Crystal	Space group	System	Theory	Remark	Result
amorphous Si58Ni36Ti6 oxide	-	-	ML-r2SCAN+rVV10	a learned potential made the glass	Young modulus 70 GPa
amorphous Ta71Ni29 oxide	-	-	ML-r2SCAN+rVV10	a learned potential made the glass	Young modulus 96 GPa
CuMgTaO4	Cmcm	N on O's site	ML-DD-RSH-CAM	further charges may be stable	trap level E_t − E_v (-/0) 2.25 eV
beta-LAH(112) slab	-	from the bulk band edges	ML-HSE	-	ionization energy 7.52 eV
Li4 Nb4 Nd1 O24 Sm7	#14	-	ML-r²SCAN	without LO-TO splitting	ω_max(Γ) 787 cm^-1
Al2 As4 Ba2 Ca1	#12	aluminum vacancy (V_Al), in the growth that favours it most	ML-r2SCAN+rVV10 with HSE06 band edges	further charges may be stable	midgap formation energy 0.99 eV
Ta2O3I4	C2	-	ML-r2SCAN+D4	-	K_0 27.3 GPa
Ni3 Pd8 Si15	#99	-	ML-r²SCAN	-	K_0 161 GPa